ML-r2SCAN+rVV10 gives CaAg2SiSe3S (No. 1) a highest LO phonon frequency at Γ of 510 cm-1. ML-r2SCAN+U gives NbB2O4 (C2/c) a highest LO phonon frequency at Γ of 1196 cm-1. ML-DFT-r2SCAN gives Li3GeRu3O10 (No. 13) a highest LO phonon frequency at Γ of 750 cm-1. ML-r2SCAN+U gives SrSiCl5 (No. 15) a highest LO phonon frequency at Γ of 551 cm-1. ML-DFT-r2SCAN gives KSbF6 (No. 87) a highest LO phonon frequency at Γ of 685 cm-1. ML-DFT-r2SCAN predicts that perovskite HoGaO3 has a highest LO phonon frequency at Γ of 686 cm-1. ML-r2SCAN+rVV10 predicts that Fr2Cs4Tl2PbAu2Cl18 (P21/c) has a highest LO phonon frequency at Γ of 338 cm-1. ML-r2SCAN+rVV10 gives C24H30S2Se4 (No. 2) a highest LO phonon frequency at Γ of 3165 cm-1. ML-r2SCAN+U predicts that Cs2K5Ga3F16 (I4/mmm) has a highest LO phonon frequency at Γ of 567 cm-1. ML-r2SCAN+rVV10 gives BaLi2SiSe3S (P1) a highest LO phonon frequency at Γ of 528 cm-1. ML-DFT-r2SCAN predicts that Ac3ErTiGe3O14 (No. 9) has a highest LO phonon frequency at Γ of 846 cm-1. ML-DFT-r2SCAN predicts that CsSrPSe4 (No. 11) has a highest LO phonon frequency at Γ of 442 cm-1.